Provenance: each value below was estimated by a machine-learned model emulating the named method, and none was calculated or measured. Some random noise has been added.

When lead(001) on Si-terminated trimolybdenum silicide (110) with an amount of boron equivalent to 1.06 ML trapped beneath the film (remark: not checked against measurements) is treated with ML-estimated DFT (r2SCAN), the work of separation (relaxed, with the impurity staying on whichever surface gives the lower energy) is 1.1 J/m2.
The ML-estimated hybrid DFT (HSE06) data give the association energy (positive means attraction) for neutral pair from neutral constituents for boron at a substitutional site next to chlorine at a substitutional site in Si-I as 1.66 eV.
The overall binding energy that ML-estimated hybrid DFT (HSE06) assigns to a single Sn3SbV defect in diamond-cubic Ge (Fd-3m) (remark: all defects neutral) is 3.3 eV.
Based on ML-estimated hybrid DFT (HSE06), the binding energy (positive if they attract) (between neutral defects) for Bi on P's site next to Ni on Ga's site in zinc-blende GaP (F-43m) is estimated at 0.3 eV.
